A fitted model's guesses for real and hypothetical materials (not first-principles results).

With ML-r2SCAN, we obtain for amorphous Ta36Zr56N8 (remark: a learned potential made the glass) a formation energy of -0.10 eV/atom. Calculations on NbIr$_{3}$ in contact with F-terminated diamond(111) with ML-r2SCAN with HSE06 band edges (remark: this method failed a lab check) yield a barrier height Φ$_{Bn}$ of 0.98 eV.